{"formula": "Zn2Ag3Co", "sg": "No. 123", "xc": "ML-DFT-r2SCAN", "electrical resistivity times electron MFP [×10⁻¹⁶ Ω m²]": 11.5}
{"formula": "VRuRhPt", "sg": "Pmmm", "xc": "ML-DFT-r2SCAN", "electrical resistivity times electron MFP [×10⁻¹⁶ Ω m²]": 9.7}
{"formula": "Bi4SnGa3", "sg": "No. 12", "xc": "ML-r²SCAN+rVV10", "electrical resistivity times electron MFP [×10⁻¹⁶ Ω m²]": 14.1}
{"formula": "Y6In2NCl", "sg": "Fm-3m", "xc": "ML-r²SCAN+rVV10", "electrical resistivity times electron MFP [×10⁻¹⁶ Ω m²]": 22.9}
{"formula": "In6RhMg5", "sg": "No. 71", "xc": "ML-DFT-r2SCAN", "electrical resistivity times electron MFP [×10⁻¹⁶ Ω m²]": 13.3}
{"formula": "Sn6Ni3Al4BeMg24", "sg": "No. 63", "xc": "ML-DFT-r2SCAN", "electrical resistivity times electron MFP [×10⁻¹⁶ Ω m²]": 30.5}
{"formula": "Hf3Al3Si2Mo2Pd9", "sg": "Pmn21", "xc": "ML-DFT-r2SCAN", "electrical resistivity times electron MFP [×10⁻¹⁶ Ω m²]": 29.0}
{"formula": "AlMn2Si", "sg": "No. 47", "xc": "ML-DFT-r2SCAN", "electrical resistivity times electron MFP [×10⁻¹⁶ Ω m²]": 17.7}
{"formula": "GaMo2Si3", "sg": "No. 99", "xc": "ML-DFT-r2SCAN", "electrical resistivity times electron MFP [×10⁻¹⁶ Ω m²]": 18.9}
{"formula": "SrBi5", "sg": "No. 8", "xc": "ML-DFT-r2SCAN", "electrical resistivity times electron MFP [×10⁻¹⁶ Ω m²]": 22.5}
{"formula": "BiPbTl", "sg": "No. 44", "xc": "ML-DFT-r2SCAN", "electrical resistivity times electron MFP [×10⁻¹⁶ Ω m²]": 17.0}
{"formula": "Pt3Ir2Ni25Zn10", "sg": "No. 25", "xc": "ML-DFT-r2SCAN", "electrical resistivity times electron MFP [×10⁻¹⁶ Ω m²]": 13.6}